Surrogate-model predictions

When a R3̄m RbLaS₂(101̄4)/Pmc2₁ ScAlN₂(100) [wurtzite (11-20)] stack is calculated with ML-r2SCAN+rVV10, the work of separation (WoS) is 0.87 J/m².